Ga3AlAs4 (space group P-43m), Mg on Ga's site
functional: ML-HSE06
remark: further charges may be stable
(0/−1) defect level below the bottom of the conduction band: 1.65 eV